ML-r2SCAN gives MgZrRuIr [F-43m] a Young's modulus of 213 GPa. ML-r2SCAN predicts that Sc3Ag4SnSb2Pd2 [Cm] has a Young's modulus of 84 GPa. ML-r²SCAN+U predicts that Co2(SO3)F2 [C2/m] has a Young's modulus of 93 GPa. ML-r2SCAN gives C4Nb14O23 [Cmmm] a Young's modulus of 227 GPa. ML-r2SCAN predicts that CoMn2Te4 [C2/m] has a Young's modulus of 61 GPa. ML-r2SCAN gives Nb3Al3Ag3Pd10 [P4/mmm] a Young's modulus of 159 GPa. ML-r²SCAN+U gives MgFeTi(AsO4)3 [R3c] a Young's modulus of 140 GPa. ML-r2SCAN predicts that Tb3LuZr4O14 [R-3m] has a Young's modulus of 252 GPa. ML-r²SCAN+rVV10 gives triclinic CaGe2O5 a Young's modulus of 179 GPa. ML-r2SCAN predicts that CaV5O7 [P21] has a Young's modulus of 212 GPa. ML-r2SCAN gives Sr12CaUC2O20 [Cmmm] a Young's modulus of 111 GPa. ML-r²SCAN+D4 gives La2AsI2 [R-3m] a Young's modulus of 31.5 GPa. ML-r2SCAN gives Ga5Ge2 [Pbca] a Young's modulus of 80 GPa. ML-r2SCAN predicts that CsGdSe2 [R3m] has a Young's modulus of 52 GPa. ML-r2SCAN predicts that Ba15Zn2Sb3Rh4 [I4/mcm] has a Young's modulus of 30.0 GPa. ML-r2SCAN predicts that CaAc4S7 [Cm] has a Young's modulus of 73 GPa. ML-r2SCAN gives Ti2NiRh [P4mm] a Young's modulus of 153 GPa. ML-r2SCAN predicts that Co4Ag4Ga [R3m] has a Young's modulus of 105 GPa. ML-r2SCAN gives Y2O2Se [P-3m1] a Young's modulus of 172 GPa. ML-r2SCAN predicts that Ni2TcO3 [Immm] has a Young's modulus of 228 GPa. ML-r2SCAN gives Sc11AlNi2Ir6Ru3 [P4/mbm] a Young's modulus of 187 GPa. ML-r²SCAN+rVV10 predicts that Ba6As2PO [P21/c] has a Young's modulus of 38.0 GPa. ML-r2SCAN predicts that AgNi3Al9 [Cmm2] has a Young's modulus of 175 GPa. ML-r²SCAN+rVV10 predicts that BaRu2Te4 [Cccm] has a Young's modulus of 52 GPa. ML-r2SCAN gives Ca2Ge3S8 [C2/m] a Young's modulus of 53 GPa. ML-r²SCAN+rVV10 predicts that La6AuTe5 [C2/m] has a Young's modulus of 72 GPa. ML-r2SCAN predicts that Zr5TiN2 [P2/m] has a Young's modulus of 193 GPa. ML-r²SCAN+rVV10 predicts that HgH2VO4 [P2_1/c] has a Young's modulus of 47.0 GPa. ML-PBEsol gives FeAl5Se2As8 [Pmc2_1] a Young's modulus of 74 GPa. ML-r2SCAN gives RuPd15B8 [Cm] a Young's modulus of 136 GPa. ML-r2SCAN gives Na4Li7Cs3SnTe9 [C222_1] a Young's modulus of 24.6 GPa. ML-r2SCAN gives BaCa8La4Hf16Cu6Te12Se [P4/mmm] a Young's modulus of 90 GPa.